ML estimates for known or invented materials (not first-principles results)

tetragonal CaRh2Sn2C [P4/mmm, No. 123]; ML-DFT (r2SCAN); Re(ε) at 633 nm: 2.6
Ca2PbZn2 [C2/c]; ML-DFT (r2SCAN); product of bulk resistivity and mean free path (ρ_0λ) along the optimal axis: 23.1 ×10⁻¹⁶ Ω m²
orthorhombic CdHgS2 [Pna21, No. 33], T = 300 K; ML-DFT (r2SCAN); percent 4-phonon contribution to τ⁻¹ of heat-carrying phonons: 37.2
hexagonal ErNiAl4 [P6/mmm, No. 191]; ML-DFT (r2SCAN); plasmonic quality factor −ε_1/ε_2 at 633 nm: 0.04